Note: every value here is a machine-learned estimate of the named method's result; none was calculated or measured. Some random noise has been added.

The entry for a monovacancy with four Mg substituted in its first shell in Si after capturing the N_i defect (remark: all defects neutral) records the estimated DFT-HSE06 stepwise interstitial binding energy as 3.03 eV.
Estimated DFT-HSE06 predicts the binding energy (energy released on pairing) for neutral defects for a niobium dopant on a germanium site next to a vanadium dopant on a silicon site in zinc-blende Si₀.₅Ge₀.₅ (F4̄3m, no. 216, ordered mixed crystal) to be about 1.47 eV.
Using estimated DFT-HSE06, we find that the interstitial trapping energy for the complex formed when vanadium at an interstitial site joins a vacancy whose nearest neighbours include two N in diamond cubic Si (Fd3̄m) (remark: all defects neutral) is about 2.4 eV.
Estimated DFT-HSE06 puts the binding energy of the added interstitial for a cluster of one P substituted next to a vacancy in diamond-cubic Ge (Fd-3m) with Zr at an interstitial site attached (remark: all defects neutral) at 2.9 eV.
The estimated DFT-HSE06 neutral-interstitial binding energy for Cu at an interstitial site bound to a single Ga3V defect in germanium is about 3.0 eV.
Question: For Hf<sub>i</sub>–Li<sub>Ge</sub> in α-Ge, what is the E<sub>b</sub> for neutral defects (positive if bound) in estimated DFT-HSE06? Answer: 2.49 eV.
Here the binding energy (positive if they attract) (between neutral defects) for the Zn-Cr pair (ZnSi–CrSi) in zinc-blende Si0.5Ge0.5 (an ordered alloy) is given by estimated DFT-HSE06 as 0.7 eV.
Our estimated DFT-HSE06 estimate of the Eb for neutral defects (positive if bound) for interstitial zirconium neighboring barium at the germanium position in zinc-blende Si0.5Ge0.5 (long-range-ordered alloy) is about 2.9 eV.
Applied to a pair made of a substitutional Fe impurity and a substitutional Li impurity in diamond cubic elemental silicon (Fd-3m), estimated DFT-HSE06 gives the association energy (neutral defects, > 0 is attractive) as 1.82 eV.
In this work, the trapping energy (energy released when the neutral cluster binds one more neutral interstitial) for a single Mo interstitial bound to a complex of one vacancy and one Se on adjoining lattice sites in Ge at the estimated DFT-HSE06 level is 2.7 eV.
Applied to barium replacing silicon complexed with a carbon interstitial defect in zinc blende Si0.5Ge0.5 (F-43m, cubic, an ordered alloy), estimated DFT-HSE06 gives the pairing energy for neutral pair from neutral constituents (> 0 is attractive) as 1.19 eV.
The value we adopt for the estimated DFT-HSE06 interstitial-to-cluster binding energy of the complex formed when Co at an interstitial site joins the vacancy-centred Bi4V cluster in diamond-cubic germanium (remark: all defects neutral) is 0.75 eV.
The estimated DFT-HSE06 data give the E_bind (positive if bound) for neutral pair from neutral constituents for the Cd-Cu pair (Cd_Si–Cu_i) in zincblende Si0.5Ge0.5 (alloy in an ordered configuration) as 1.5 eV.
Q: What is the estimated DFT-HSE06 binding energy (positive if they attract) (between neutral defects) for Co on Ge's site next to Pt on Ge's site in diamond-cubic Ge (Fd-3m)? A: about -0.03 eV.
The binding energy of the complex (energy released on pairing) for neutral defects that estimated DFT-HSE06 assigns to a Ru interstitial defect neighboring a Pd interstitial defect in zinc-blende SiGe (an ordered alloy) is 1.0 eV.
For Nb on Si's site next to interstitial Cl in diamond cubic Si (Fd-3m), estimated DFT-HSE06 gives the complex binding energy (> 0 is attractive) for neutral pair from neutral constituents as 2.92 eV.
For a single In2Al2V defect in diamond-cubic Ge (Fd-3m) (remark: all defects neutral), we find the estimated DFT-HSE06 cumulative binding energy to be about 2.7 eV.
